ML-r2SCAN meta-GGA predicts that Mn6Ir5Ga (P21/c) has a site magnetic moment (max.) of 3.71 μB.

ML-r2SCAN meta-GGA predicts that LaZn3TeO8 (P1) has a F_vib(1000 K) of -248 meV/atom.